Machine-learning estimates, not calculations

crystal & method & remark & separation work [J/m²] \\
\hline
Fm-3m YH2 (110) on Pnma Ca3SiO (001) & surrogate r2SCAN+rVV10 & this method failed a lab check: work of separation & 1.42 \\
P6_3/mmc Hf (10-10) on Fm-3m CdO (100) & surrogate r2SCAN+rVV10 & this method failed a lab check: work of separation & 3.09 \\